| Compound | Space group | Functional | Result |
|---|---|---|---|
| monoclinic BiPuSe₄Tl₂ | P2/m, No. 10 | ML-DFT-HSE06 | high-frequency dielectric constant ε∞ 10.5 |
| rhombohedral Be₄O₅Zn | R3̄m, No. 166 | ML-DFT-r2SCAN | r2SCAN high-frequency relative permittivity 3.34 |
| monoclinic GaGdO₆PrSc | C2, No. 5 | ML-DFT-HSE06 | high-frequency dielectric constant ε∞ 4.16 |
| monoclinic BBaLiO₃ | P2₁/c, No. 14 | ML-DFT-HSE06 | high-frequency dielectric constant ε∞ 2.93 |
| monoclinic F₂MnO₂Sb | C2/c, No. 15 | ML-r2SCAN+U and PBEsol+U | high-frequency dielectric constant ε∞ 4.44 |
| cubic Al₅BeCrS₁₀ | Fd3̄m, No. 227 | ML-DFT-HSE06 | high-frequency dielectric constant ε∞ 6.29 |
| rhombohedral AgFeO₂ | R3̄m, No. 166 | ML-HSE06, on the structure from r2SCANh | HSE06 electronic dielectric constant 6.36 |
| trigonal Ge₂H₅C₄N₃O₄ | P3, No. 143 | ML-DFT-HSE06 | high-frequency dielectric constant ε∞ 2.63 |
| monoclinic Bi₃Ca₇Ir₂O₂₂Sb₃ | Pm, No. 6 | ML-DFT-HSE06 | high-frequency dielectric constant ε∞ 4.61 |
| cubic Hg₆O₈Si | Fm3̄m, No. 225 | ML-DFT-r2SCAN | r2SCAN high-frequency relative permittivity 5.88 |
| triclinic MoO₈PbW | P1̄, No. 2 | ML-DFT-HSE06 | high-frequency dielectric constant ε∞ 4.91 |
| triclinic CrO₄₀Ti₁₆V₇ | P1, No. 1 | ML-r2SCAN+rVV10 and HSE06 | high-frequency dielectric constant ε∞ 6.30 |
| cubic Ge₁₀Te₃ | Im3̄, No. 204 | ML-DFT-HSE06 | high-frequency dielectric constant ε∞ 18.9 |
| KCeBe2H8 | R-3m | ML-DFT-r2SCAN | r2SCAN high-frequency relative permittivity 3.60 |
| monoclinic MoSe₄Tl₂ | C2, No. 5 | ML-DFT-HSE06 | high-frequency dielectric constant ε∞ 8.4 |
| Cu2TiO3 | C2/m | ML-DFT-r2SCAN | r2SCAN high-frequency relative permittivity 7.40 |
| orthorhombic Cu₃Mn₂O₅ | Cmmm, No. 65 | ML-r2SCAN and HSE06 | high-frequency dielectric constant ε∞ 5.73 |
| orthorhombic Ag₅BiS₄ | Pmmn, No. 59 | ML-DFT-r2SCAN | high-frequency dielectric constant ε∞ 10.1 |
| Rb2Si3O7 | P63/mmc | ML-DFT-HSE06 | high-frequency dielectric constant ε∞ 2.58 |
| CaMgPO3N | Pnma | ML-r2SCANh | high-frequency dielectric constant ε∞ 3.01 |
| triclinic Li₂Ni(H₂P₂O₇)₂·2H₂O | P1̄, No. 2 | ML-DFT-HSE06 | high-frequency dielectric constant ε∞ 2.36 |
| tetragonal Ba₅OSe₄ | I4, No. 79 | ML-r2SCAN and r2SCAN+rVV10 | high-frequency dielectric constant ε∞ 4.71 |
| tetragonal NbO₅Ta | P4/nmm, No. 129 | ML-DFT-HSE06 | high-frequency dielectric constant ε∞ 4.17 |
| monoclinic BeCeLaN₃ | P2₁/m, No. 11 | ML-DFT-r2SCAN | high-frequency dielectric constant ε∞ 9.0 |
| triclinic AcC₂O₈Sn | P1̄, No. 2 | ML-DFT-r2SCAN | high-frequency dielectric constant ε∞ 3.27 |
| MnOF3 | C2/c | ML-DFT-HSE06 | high-frequency dielectric constant ε∞ 2.46 |
| triclinic Ga₆Hf₂N₁₂Sr₃Ti | P1̄, No. 2 | ML-r2SCAN and HSE06 | high-frequency dielectric constant ε∞ 5.48 |
| Zn(CO3)(O2) | P63mc | ML-DFT-HSE06 | high-frequency dielectric constant ε∞ 2.44 |
| monoclinic Cu₂Nb₂O₇ | C2/c, No. 15 | ML-r2SCAN and HSE06 | high-frequency dielectric constant ε∞ 4.01 |
| triclinic CoMoO₇Sb | P1̄, No. 2 | ML-DFT-r2SCAN | high-frequency dielectric constant ε∞ 5.00 |
| monoclinic InS₂ | C2/m, No. 12 | ML-DFT-r2SCAN | r2SCAN high-frequency relative permittivity 6.76 |
| monoclinic Ag₂O₉Ti₄ | C2/m, No. 12 | ML-DFT-HSE06 | high-frequency dielectric constant ε∞ 4.67 |